Properties predicted by machine learning for materials that may not exist (not simulated directly):

crystal; symmetry; system; functional; remark; result
RhLa₃O₆; R-3; (21-30) surface plane, from the bulk band edges; ML-HSE; -; IP 4.1 eV
Ge₂₁Se₆₉S₁₀ glass (at.%); -; -; ML-r2SCAN+rVV10; a learned potential made the glass; mass density ρm 4.0 g/cm³
In₆AsP₅; Cm; -; ML-r²SCAN; -; optical dielectric constant calculated with r2SCAN 10
Ga(010) bonded to Al-terminated Ti₂AlN(0001) (211 MAX structure); -; -; ML-r2SCAN+rVV10; this method failed a lab check; separation work 2.1 J/m²
Sn₁₂Ni₄CaSr₃; Cmmm; -; ML-r2SCAN, quasi-harmonic to first order; -; average linear CTE at 300 K (r2SCAN) 16 ppm/K
TiLi₂Cs₂Te₄; C222; neutral titanium vacancy (V_{Ti}), Ti-rich limit; ML-r²SCAN; -; energy of formation 4.7 eV
Ni₁₃CoZn₄O₁₈; Pna2₁; -; ML-r²SCAN; without LO-TO splitting; highest Γ-point phonon frequency 581 1/cm
MnGd₆Te₄P₂O₃; C2/c; neutral phosphorus vacancy (V_{P}), P-rich limit; ML-r²SCAN; -; energy of formation 3.6 eV
Hf(0001)/monolayer HfSe₂ junction; -; -; ML-r2SCAN+rVV10; -; work per unit area to rigidly separate the interface 2.0 J/m²
NiSi₂(111)/monolayer arsenene junction; -; -; ML-r2SCAN+rVV10; -; work per unit area to rigidly separate the interface 0.7 J/m²
AgCu₂Ba₂F₁₂; P-1; -; ML-HSE; -; optical dielectric constant 3.8
stack with a mixed oxide of promethium (75%) and europium (25%) between amorphous SiO₂ and amorphous HfO₂; -; -; ML-r²SCAN; "a learned potential made the glass; this method failed a lab check; the HfO2 is largely crystalline"; Vt shift -0.52 V
Sr₂Ti₁₆Si₄Ru₂C; I4/mmm; -; ML-r²SCAN; -; plasma frequency 2.0 eV
BaI₂O₆; Cc; -; ML-r2SCAN, quasi-harmonic to first order; -; average linear CTE at 300 K (r2SCAN) 18 ppm/K
Rb6Co2O7; P21/c; -; ML-r2SCAN+U; -; orientation-averaged linear expansion coefficient α(300 K) 22 ppm/K
La(111) bonded to ZrO₂(001) (baddeleyite structure); -; -; ML-r2SCAN+rVV10; this method failed a lab check; separation work 1.9 J/m²
ZrAtTe; P4/nmm; neutral Te vacancy, Te-rich; ML-r2SCAN+rVV10; -; energy of formation 3.0 eV
(Al₂O₃)₀.₄₁₈(SrO)₀.₄₈₂(SiO₂)₀.₀₉₉ glass; -; -; an ML model of a learned potential; -; ρ_mass 3.4 g/cm³
InAgBaTe₃; P2₁/m; -; ML-r2SCAN+rVV10; -; mh* 0.6 m_0
In₂Nb₂C; P-3m1; (01-12) surface plane; ML-r²SCAN; -; WF 4.1 eV
Cu₃Au(111) bonded to Si₃N₄(10−10) (α-silicon nitride structure); -; -; ML-r2SCAN+rVV10 with HSE06 band edges; -; Ec − EF at the interface 4.2 eV
As₁₄Sb₅₃Se₁₇S₁₆ glass (at.%); -; -; ML-r2SCAN+rVV10; a learned potential made the glass; energy of formation from the elements 0.0 eV per atom
Y₂BiO₂(101) on rhombohedral Ga₂O₃(0001); -; -; ML-r2SCAN+rVV10 with HSE06 band edges; this method failed a lab check; Ec − EF at the interface 0.5 eV
Co₂TbAs₂; I4/mmm; -; ML-r²SCAN; -; incompressibility 130 GPa